Read every value below as a machine-learned estimate of what the stated method would give, not as a calculation or measurement. Some random noise has been added.

Turning to the HfGe2/Si(001) interface with the Hf_i defect (remark: an idealized interface), the estimated r2SCAN segregation energy (energy change on moving the dopant from inside the semiconductor to its most stable interface site) amounts to -2.3 eV.
The estimated r2SCAN+rVV10 prediction for the relaxed work of separation (impurity left on the energetically preferred surface) of an overlayer of Pt(111) on Al2O3(0001) (corundum structure) with 0.62 ML of C at the buried interface (remark: this method failed a lab check: a work of adhesion's change between two substrates) is about 0.7 J/m².
The relaxed separation energy per unit area for NiAl(110) on WSi-ended W5Si3(110) (W5Si3 structure) with 9.0e14 Cr atoms per square centimetre between them (remark: not checked against measurements), according to estimated r2SCAN, is 3.0 J/m2.
Going by estimated HSE06, the neutral complex binding energy for Be at a site normally held by Ga next to Cl at an interstitial site in GaP (F-43m) should be 1.4 eV.
Turning to a film of K(110) on LaB6(111) (calcium hexaboride structure) with 2.25 ML of Al at the interface (remark: not checked against measurements), the estimated r2SCAN relaxed separation energy per unit area amounts to 0.8 J/m2.
Using estimated HSE06, we find that the binding energy (drop in energy from two distant neutral defects to one neutral pair) for substitutional Co on the Ge site in the first coordination shell of the B interstitial in Ge is about 3.16 eV.
The estimated r2SCAN functional places the segregation energy (dopant energy at the best interface site minus that inside the semiconductor) for substitutional Bi at the interface of LaZn on Si(001) (remark: an idealized interface) at about -2.2 eV.
For a system consisting of Bi(0001) on rutile-type SiO2(110) with 8.7 Si atoms per square nanometre trapped beneath the film (remark: this method failed a lab check: a work of adhesion's change between two substrates), the estimated r2SCAN+rVV10 relaxed interfacial work of separation is 0.7 J/m2.
